Machine-learning estimates for materials that may not exist

With ML-r2SCAN, we obtain for O in Cu at 750 K a free energy of segregation to grain boundaries of -0.81 eV.
Calculations on Mg dissolved in Ag at 700 K with ML-r2SCAN yield a free energy of segregation to grain boundaries of -0.13 eV.
Calculations on N dissolved in Ta at 550 K with ML-r2SCAN yield a free energy of segregation to grain boundaries of -1.31 eV.
Calculations on As in Cu at 750 K with ML-r2SCAN yield a free energy of segregation to grain boundaries of -0.59 eV.
With ML-r2SCAN, we obtain for Zr dissolved in Rh at 450 K a free energy of segregation to grain boundaries of -0.59 eV.
With ML-r2SCAN, we obtain for Au dissolved in Al at 900 K a free energy of segregation to grain boundaries of -0.43 eV.
Calculations on S dissolved in Co at 550 K with ML-r2SCAN yield a free energy of segregation to grain boundaries of -1.06 eV.
With ML-r2SCAN, we obtain for Na dissolved in Ru at 550 K a free energy of segregation to grain boundaries of -0.95 eV.
Calculations on F dissolved in Au at 450 K with ML-r2SCAN yield a free energy of segregation to grain boundaries of -0.49 eV.
Calculations on Ta in W at 550 K with ML-r2SCAN yield a free energy of segregation to grain boundaries of -0.22 eV.
With ML-r2SCAN, we obtain for Ca in Pt at 550 K a free energy of segregation to grain boundaries of -0.84 eV.
Calculations on Tc dissolved in Al at 550 K with ML-r2SCAN yield a free energy of segregation to grain boundaries of -0.28 eV.
With ML-r2SCAN, we obtain for Cr dissolved in Ru at 800 K a free energy of segregation to grain boundaries of -0.18 eV.
With ML-r2SCAN, we obtain for Bi dissolved in Mo at 500 K a free energy of segregation to grain boundaries of -1.65 eV.
With ML-r2SCAN, we obtain for Tc dissolved in Cu at 400 K a free energy of segregation to grain boundaries of -0.31 eV.
Calculations on La dissolved in Ir at 600 K with ML-r2SCAN yield a free energy of segregation to grain boundaries of -2.20 eV.
With ML-r2SCAN, we obtain for Zn in Co at 700 K a free energy of segregation to grain boundaries of -0.15 eV.
With ML-r2SCAN, we obtain for Ga dissolved in Ag at 800 K a free energy of segregation to grain boundaries of -0.19 eV.
With ML-r2SCAN, we obtain for I in Al at 800 K a free energy of segregation to grain boundaries of -1.76 eV.
Calculations on S dissolved in Cu at 650 K with ML-r2SCAN yield a free energy of segregation to grain boundaries of -0.97 eV.
Calculations on F in Ni at 550 K with ML-r2SCAN yield a free energy of segregation to grain boundaries of -1.46 eV.
Calculations on Mn dissolved in Co at 650 K with ML-r2SCAN yield a free energy of segregation to grain boundaries of -0.25 eV.
Calculations on Ga in Rh at 450 K with ML-r2SCAN yield a free energy of segregation to grain boundaries of -0.33 eV.
With ML-r2SCAN, we obtain for H dissolved in Al at 500 K a free energy of segregation to grain boundaries of -0.20 eV.